Machine-learning estimates for materials that may not exist (not first-principles results).

With ML-r2SCAN, we obtain for TiVCrMn (P4mm) a bare plasma frequency ωpl of 4.26 eV.

With ML-r²SCAN+rVV10, we obtain for As3 Nd1 Tb2 (P6/m, #175) (remark: 4f levels left out) a predicted bandgap of 0.00 eV.

Calculations on Bi1 Na3 S3 (P2₁/m, #11) with ML-r²SCAN+rVV10 yield an effective hole mass of 1.35 m₀.

With ML-r2SCAN, we obtain for Hf4 Ni3 Ti2 (I4/mmm, #139) a predicted bandgap of 0.00 eV.

Calculations on Ba2 N6 Si2 Sr3 (C2/c, #15) with ML-HSE06 yield a ΔEf of -0.97 eV atom⁻¹.

With ML-r2SCAN, we obtain for Sc2 Ti1 Zn6(100) surface (I4₁/amd, #141) a specific surface energy of 1.49 J/m^2.

Calculations on B2 Ca2 Ge1 O10 Y2(010) surface (P2₁/c, #14) with ML-r2SCAN yield an ionization potential (IP) of 5.95 eV.

With ML-r²SCAN+rVV10, we obtain for Al2 In2 Pd7 Pt1 (Pmm2, #25) a ΔEf of -0.68 eV atom⁻¹.